compound; symmetry; case; method; remark; result
Cs3Ce2AcSe6; C2/m; -; ML-r²SCAN+rVV10; without LO-TO splitting; highest Γ-point phonon frequency 169 cm⁻¹
(131) monoclinic AuBa₄Sr₂ surface; C2/m; -; ML-r²SCAN; -; vacuum work function 2.46 eV
(012) monoclinic Fe₄N₄Th₃Zr surface; Pm; -; ML-r²SCAN; -; r²SCAN adsorption energy of H -0.98 eV
amorphous As5Te92Se3; -; -; ML-r²SCAN with HSE06's shift; "a learned potential made the glass; this method failed a lab check"; predicted Tauc optical gap 0.48 eV
(011) monoclinic NpO₅Se surface; P2₁/m; from the bulk band edges; ML-r²SCAN+rVV10; -; ionisation energy 7.27 eV
monoclinic P₄PaSr₂Y; P2/m; -; ML-r²SCAN+rVV10; -; hole effective mass m_h* 0.55 m_0
orthorhombic AgBa₂Os₂Sc₄Sn; Pmma; -; ML-r²SCAN; -; bulk modulus B 48.7 GPa
triclinic C₁₅H₁₀Cl₂O₂; P-1; -; ML-HSE; -; predicted band gap 3.47 eV